According to ML-r2SCAN, orthorhombic TaZnAl in No. 74 has a bare plasma frequency ω_pl of 2.3 eV.